Task: estimate the ML-DFT-PBEsol result for Ge2Pb [P-3m1, trigonal].
Answer: estimated energy gap 0.00 eV

Q: What does ML-DFT-r2SCAN give for ScW2N5 [Cmce]?
A: The estimated energy gap is 1.22 eV.

Q: What does ML-DFT-r2SCAN give for Sr2Zn3Ga9Fe8 [P-6]?
A: The estimated energy gap is 0.00 eV.

Task: estimate the ML-r2SCAN+rVV10 result for CaYAsS [R3m, rhombohedral].
Answer: estimated energy gap 0.63 eV

Task: estimate the ML-r2SCAN+rVV10 result for Cu2ZnHfTe4 [P-42m, tetragonal].
Answer: estimated energy gap 1.37 eV

Q: What does ML-DFT-r2SCAN give for LaHfIr2 [I4/mmm, tetragonal]?
A: The estimated energy gap is 0.00 eV.

Task: estimate the ML-r2SCAN+rVV10 result for NaLiPaBr6 [P-31c, trigonal].
Answer: estimated energy gap 1.20 eV

Task: estimate the ML-DFT-r2SCAN result for YMg2O3 [Immm, orthorhombic].
Answer: estimated energy gap 0.00 eV

Q: What does ML-r2SCAN+rVV10 give for Sr2PtAg [R3m, rhombohedral]?
A: The estimated energy gap is 0.00 eV.

Task: estimate the ML-r2SCAN+rVV10 result for Ba3TiGe3PbS8 [Fm-3m, cubic].
Answer: estimated energy gap 0.38 eV

Q: What does ML-DFT-r2SCAN give for LiCu2Sn [R3, rhombohedral]?
A: The estimated energy gap is 0.00 eV.

Q: What does ML-r2SCAN+rVV10 give for Sn3Zn [Fm-3m, cubic]?
A: The estimated energy gap is 0.00 eV.

Q: What does ML-r2SCAN+rVV10 give for La2As4O9 [P-1, triclinic]?
A: The estimated energy gap is 3.73 eV.

Task: estimate the ML-DFT-r2SCAN result for Mo4NiAuN2 [P-3m1, trigonal].
Answer: estimated energy gap 0.00 eV

Q: What does ML-DFT-r2SCAN give for MgMoB2O7 [I41cd]?
A: The estimated energy gap is 2.64 eV.

Q: What does ML-r2SCAN+rVV10 give for BeSn2S4 [P4332, cubic]?
A: The estimated energy gap is 0.47 eV.

Task: estimate the ML-r2SCAN+U result for Ra6Co4Ga2Si3O21 [P2, monoclinic].
Answer: estimated energy gap 1.44 eV

Q: What does ML-r2SCAN+rVV10 give for Ba2PdIn [R3m]?
A: The estimated energy gap is 0.00 eV.

Task: estimate the ML-DFT-r2SCAN result for Sr2Ti18In7Ge7 [R-3m, rhombohedral].
Answer: estimated energy gap 0.00 eV

Task: estimate the ML-r2SCAN+rVV10 result for Ca8MnSb2Br13 [I41/amd, tetragonal].
Answer: estimated energy gap 1.24 eV

Task: estimate the ML-DFT-r2SCAN result for Mg11Zn5In3Ag8 [P3m1, trigonal].
Answer: estimated energy gap 0.00 eV

Q: What does ML-DFT-r2SCAN give for CaRh2P2 [C2/c, monoclinic]?
A: The estimated energy gap is 0.00 eV.

Q: What does ML-DFT-r2SCAN give for ScNbCo [P-62m, hexagonal]?
A: The estimated energy gap is 0.00 eV.

Task: estimate the ML-r2SCAN+rVV10 result for As16MoCu15Te48 [Cm, monoclinic].
Answer: estimated energy gap 0.00 eV